{"compound": "Ti8Ga9Ni4Rh27", "space_group": "No. 2", "method": "ML-DFT (r2SCAN)", "plasma frequency [eV]": 2.0}
{"compound": "AmCo6O8Rb", "space_group": "No. 51", "method": "ML-DFT (r2SCAN)", "plasma frequency [eV]": 1.0}
{"compound": "NiCu6Sn", "space_group": "No. 51", "method": "ML-DFT (r2SCAN)", "plasma frequency [eV]": 5.9}
{"compound": "Ba3MnAl4Zn2Ni2", "space_group": "P4/nmm", "method": "ML-DFT (r2SCAN)", "plasma frequency [eV]": 2.8}
{"compound": "Y3MgN", "space_group": "No. 8", "method": "ML-DFT (r2SCAN)", "plasma frequency [eV]": 1.6}
{"compound": "LiRhIn2", "space_group": "No. 225", "method": "ML-DFT (r2SCAN)", "plasma frequency [eV]": 7.2}
{"compound": "NiNaSn", "space_group": "No. 62", "method": "ML-DFT (r2SCAN)", "plasma frequency [eV]": 3.9}
{"compound": "Sc2Ta2Mn13Ga9Co4", "space_group": "No. 197", "method": "ML-r²SCAN, from the Fermi surface", "mean plasma frequency [eV]": 1.8}
{"compound": "Lu8In3Co7Pd3Rh3", "space_group": "P63mc", "method": "ML-DFT (r2SCAN)", "plasma frequency [eV]": 1.9}
{"compound": "Ba3Zn9Ag8Rh8", "space_group": "Pmc21", "method": "ML-DFT (r2SCAN)", "plasma frequency [eV]": 2.7}
{"compound": "Ba5Ge2As", "space_group": "No. 140", "method": "ML-DFT (r2SCAN)", "plasma frequency [eV]": 0.3}
{"compound": "SrInCu5Sn5", "space_group": "Pc", "method": "ML-DFT (r2SCAN)", "plasma frequency [eV]": 4.4}
{"compound": "La10Mg2Al4MoSe7", "space_group": "Pmc21", "method": "ML-r²SCAN+rVV10", "plasma frequency [eV]": 1.5}
{"compound": "HfTi2B4", "space_group": "No. 71", "method": "ML-DFT (r2SCAN)", "plasma frequency [eV]": 3.9}
{"compound": "SrAg5In2", "space_group": "No. 71", "method": "ML-DFT (r2SCAN)", "plasma frequency [eV]": 5.6}
{"compound": "Ti2PdP2", "space_group": "No. 194", "method": "ML-DFT (r2SCAN)", "plasma frequency [eV]": 2.2}
{"compound": "Cu3SiNb4", "space_group": "I-42m", "method": "ML-r²SCAN+rVV10", "plasma frequency [eV]": 3.1}
{"compound": "ordered ScZn0.25Hg0.75", "space_group": "No. 123", "method": "ML-DFT (r2SCAN)", "plasma frequency [eV]": 4.0}
{"compound": "Sr3MgZn7", "space_group": "No. 166", "method": "ML-DFT (r2SCAN)", "plasma frequency [eV]": 4.2}
{"compound": "Sc4IrNi2Cu", "space_group": "No. 166", "method": "ML-DFT (r2SCAN)", "plasma frequency [eV]": 4.5}
{"compound": "La2CuCaN6", "space_group": "R-3", "method": "ML-DFT (r2SCAN)", "plasma frequency [eV]": 2.6}
{"compound": "ZrRh4Au7", "space_group": "No. 2", "method": "ML-DFT (r2SCAN)", "plasma frequency [eV]": 3.3}
{"compound": "CaTaN2", "space_group": "No. 166", "method": "ML-DFT (r2SCAN)", "plasma energy in r2SCAN [eV]": 5.3}
{"compound": "BaLaZnIn", "space_group": "No. 225", "method": "ML-DFT (r2SCAN)", "plasma frequency [eV]": 3.0}